Q: What does ML-r2SCAN give for Ti₃Tc₂Pd (P4/mmm)?
A: The bare plasma frequency ω_pl is 4.04 eV.

Q: What does ML-r2SCAN give for Mn₂CuZn₆ (P6/mmm)?
A: The bare plasma frequency ω_pl is 4.50 eV.

Task: estimate the ML-r2SCAN result for Hf₂BeSi (P2₁/m).
Answer: bare plasma frequency ω_pl 4.12 eV

Q: What does ML-r2SCAN give for La₅Y₅Zn₁₀Cu₆Ag₂ (Cm)?
A: The bare plasma frequency ω_pl is 2.64 eV.

Task: estimate the ML-r2SCAN result for CsK2La3Fe12Co6 (Pmmm).
Answer: bare plasma frequency ω_pl 2.47 eV

Q: What does ML-r2SCAN give for Tb2MnGe2 (C2/m)?
A: The bare plasma frequency ω_pl is 1.04 eV.

Task: estimate the ML-r2SCAN+rVV10 result for Cu₂Sb₂₁Pd₁₄Se₁₀ (P3̄m1).
Answer: bare plasma frequency ω_pl 2.63 eV

Q: What does ML-r2SCAN give for TaScPd2Al4 (Amm2)?
A: The bare plasma frequency ω_pl is 3.41 eV.

Task: estimate the ML-r2SCAN result for Y₂Cu₂Ni₂Ag₂Ir₃ (P1̄).
Answer: bare plasma frequency ω_pl 2.95 eV

Task: estimate the ML-r2SCAN result for Sr5ZnGa4 (P4/mmm).
Answer: bare plasma frequency ω_pl 4.82 eV

Task: estimate the ML-r2SCAN, from the Fermi surface result for Zr₂Pt₉Cu (P4/mmm).
Answer: ⟨ħω_p⟩ 3.99 eV

Task: estimate the ML-r2SCAN result for MgSc₃Au₁₄ (Cmcm).
Answer: bare plasma frequency ω_pl 4.25 eV

Q: What does ML-r2SCAN+rVV10 give for Ba2AsBi4 (I4/mmm)?
A: The bare plasma frequency ω_pl is 5.42 eV.

Q: What does ML-r2SCAN, from the Fermi surface give for CoAlPd (F4̄3m)?
A: The ⟨ħω_p⟩ is 5.57 eV.

Task: estimate the ML-r2SCAN result for Cu₄Au₄Sc (I4/m).
Answer: bare plasma frequency ω_pl 5.08 eV

Task: estimate the ML-r2SCAN result for Au4GaZn3 (C2/m).
Answer: bare plasma frequency ω_pl 7.85 eV

Task: estimate the ML-r2SCAN result for Hf₂Ta₃In₄ (P2₁/c).
Answer: bare plasma frequency ω_pl 2.33 eV

Q: What does ML-r2SCAN give for Fe3Zn (Pmmn)?
A: The bare plasma frequency ω_pl is 5.41 eV.

Task: estimate the ML-r2SCAN result for Ag₄Al₈Sb (Pmm2).
Answer: bare plasma frequency ω_pl 5.66 eV

Q: What does ML-r2SCAN, from the Fermi surface give for Fe₅Ni₃ (P4/mmm)?
A: The ⟨ħω_p⟩ is 6.52 eV.

Task: estimate the ML-r2SCAN result for Ba₅La₂Al₃Pd₄Pb₃ (R3̄m).
Answer: bare plasma frequency ω_pl 2.00 eV

Q: What does ML-r2SCAN give for Ca₉MgSc₂Fe₃Au₉ (P2)?
A: The bare plasma frequency ω_pl is 2.21 eV.

Q: What does ML-r2SCAN+rVV10 give for In₂FeTe₂Ir (P3m1)?
A: The bare plasma frequency ω_pl is 1.97 eV.

Task: estimate the ML-r2SCAN result for Mo₃Rh₄ (P2₁/m).
Answer: bare plasma frequency ω_pl 4.28 eV

Task: estimate the ML-r2SCAN result for Nb₅ZnB₂ (C222₁).
Answer: bare plasma frequency ω_pl 2.96 eV

Task: estimate the ML-r2SCAN+rVV10 result for Ba₂La₂Bi₂As (I4/mmm).
Answer: bare plasma frequency ω_pl 2.04 eV

Task: estimate the ML-r2SCAN result for Fe₂IrI₂Cu₂ (P4₂/mnm).
Answer: bare plasma frequency ω_pl 2.11 eV

Q: What does ML-r2SCAN give for Sc₄IrRh₃ (P4/mmm)?
A: The bare plasma frequency ω_pl is 3.96 eV.

Q: What does ML-r2SCAN give for Sr₄Mg₃Ag₅Pt₅ (I4̄2m)?
A: The bare plasma frequency ω_pl is 3.45 eV.

Q: What does ML-r2SCAN give for TmTaC₂ (R3̄m)?
A: The bare plasma frequency ω_pl is 3.41 eV.

Task: estimate the ML-r2SCAN result for LaAgSnGe₃Ir₄ (Amm2).
Answer: bare plasma frequency ω_pl 3.57 eV

Task: estimate the ML-r2SCAN result for TaZnGa₁₀CoNi (Cm).
Answer: bare plasma frequency ω_pl 3.74 eV